Estimated by a model fitted to DFT

compound  system  functional  activation energy for migration [eV]
HfO2  diffusing Cr interstitials in the +2 charge state, monoclinic  ML-r2SCAN  3